| crystal | symmetry | theory | Δn(589 nm) |
|---|---|---|---|
| C₄H₇BrINGe₂ | #9 | ML-r2SCAN+rVV10 shifted to the HSE06 gap | 0.208 |